Estimated by a model fitted to DFT

At the surrogate r2SCAN+rVV10 level, orthorhombic YGe(111) on a hexagonal Pt₂B(0001) substrate shows an ideal work of separation (W_sep) of 3.1 J m⁻².
According to surrogate r2SCAN+rVV10, Pd₂Si(0001) (Fe2P type) covered by Be(0001) (remark: this method has passed no lab check, and failed one on pairs that react) has a separation work of 2.9 J m⁻².
According to surrogate r2SCAN+rVV10, cubic Rb₂O(111) on a cubic CdS(110) substrate has an ideal work of separation (W_sep) of 0.4 J m⁻².
According to surrogate r2SCAN+rVV10, orthorhombic PdSi(101) on a hexagonal Li₃As(101̄1) substrate (remark: this method failed a lab check: work of separation) has an ideal work of separation (W_sep) of 1.2 J m⁻².
At the surrogate r2SCAN+rVV10 level, cubic HoTe(100) on an orthorhombic YGe(001) substrate shows an ideal work of separation (W_sep) of 1.1 J m⁻².
According to surrogate r2SCAN+rVV10, α-W(100) on a hexagonal TiB₂(0001) substrate has an ideal work of separation (W_sep) of 6.1 J m⁻².
According to surrogate r2SCAN+rVV10, cubic Pd₃Sn(100) on a tetragonal KN₃(112) substrate (remark: this method failed a lab check: work of separation) has an ideal work of separation (W_sep) of 0.7 J m⁻².
At the surrogate r2SCAN+rVV10 level, tetragonal Fe₂B(001) on a hexagonal LaGa₂(0001) substrate shows an ideal work of separation (W_sep) of 3.2 J m⁻².
According to surrogate r2SCAN+rVV10, antiperovskite Ti₃InN(100) on a tetragonal CrO₂(100) substrate has an ideal work of separation (W_sep) of 4.1 J m⁻².
According to surrogate r2SCAN+rVV10, orthorhombic Ag₂O₃(010) on a trigonal Ag₂BaS₂(0001) substrate has an ideal work of separation (W_sep) of 1.3 J m⁻².
According to surrogate r2SCAN+rVV10, rhombohedral NiCl₂(0001) on a tetragonal GeO₂(100) substrate has an ideal work of separation (W_sep) of 0.2 J m⁻².
At the surrogate r2SCAN+rVV10 level, P-6m2 WC(10-10) on I4/mmm Ca4As2O(103) (remark: this method failed a lab check: work of separation) shows an ideal work of separation (W_sep) of 2.1 J m⁻².
According to surrogate r2SCAN+rVV10, cubic ZrRh₃(111) on a body-centered tetragonal In(101) substrate has an ideal work of separation (W_sep) of 3 J m⁻².
According to surrogate r2SCAN+rVV10, fcc Ac(111) on a tetragonal ScVO₄(101) substrate (remark: this method failed a lab check: work of separation) has an ideal work of separation (W_sep) of 1.9 J m⁻².
At the surrogate r2SCAN+rVV10 level, orthorhombic Ru₅Si₃(110) on an α-Al(110) substrate shows an ideal work of separation (W_sep) of 4.4 J m⁻².
According to surrogate r2SCAN+rVV10, tetragonal FeNi(001) on a C40 NbGe₂(0001) substrate has an ideal work of separation (W_sep) of 3.7 J m⁻².